Estimates, from a fitted model

For each compound: ML-estimated elastic constant C12 [GPa]; ML-estimated highest optical mode frequency [THz]; ML-estimated melting point [kelvin]; ML-estimated modulus of rigidity [GPa]
BaGa2Te2Se4, 19 7.81 1070 16.1
SbF5, 6.3 22.3 374 14.5
ErTe2C2F9, 9 38.8 521 7.7
cubic NaCaF3 (No. 221), 28 12.4 1290 31.2
Y0.95Yb0.05VO4, 50 26.8 2089 52
Sn3Pt4Ga, 120 6.53 1335 48.7
Cu0.74Fe0.18Mn0.08Al1.84V0.16O4, 160 25.2 1770 84
Ga3Al4Sb7, 38 9.91 1049 31.5
PtRhCu, 180 6.97 1545 79
Rb2BiAgBr6, 18 5.37 782 8.2
Ga0.9Sn0.1Pd, 100 7.27 1192 49.0
Sn0.95Si0.05, 38 6.99 504 19.9
Re0.7Ru0.3, 260 5.64 2817 188
KCaF3, 23 11.3 1409 28.1
CdBrF, 36 9.24 963 16.9
Fe2.925Ca0.077Ba0.0041Mg0.069Al1.9Si3O12, 110 30.4 1731 94
Pb3MgTa2O9, 80 24.9 1596 62
Ga9Fe4Rh8, 130 8.05 1403 67
Gd26V8Sn9, 34 5.79 1572 32.9
cubic LaC6 (No. 221), 80 47.5 2319 104
Fe3.49Ni3.51, 110 8.17 1700 79
Zr0.03Hf0.97S2, 29 10.0 1785 27.1
Si0.94Ag0.06, 55 14.9 1164 51
YCu2B2C, 110 33.1 1750 70
YZr2CoNi, 80 6.59 1264 26.4
MgO2H0.4K1.6, 29 38.3 1177 23.4
GaCoSbP, 69 11.8 1165 58
hexagonal Ge2V (No. 181), 50 8.60 1474 109
Nb0.64B0.36, 110 17.6 2828 167
Ba7Cu2Ge3O15, 56 24.4 1768 33.8
Co1.5Pt0.3Sn, 130 7.96 1366 69